* RbHgRhF6 (P312): ML-r²SCAN shifted to the HSE06 gap refractive index at 589 nm (along c) 1.53